A fitted model's guesses for real and hypothetical materials (not calculations)

| Formula | Symmetry | Functional | Result |
|---|---|---|---|
| Ca2Er3MgAg3S9 | R3m | ML-r²SCAN | specific heat at constant volume at 298 K 0.343 kJ/(kg K) |
| C4H20B20Te4 | P-1 | ML-r2SCAN+rVV10 | bulk modulus of elasticity 14 GPa |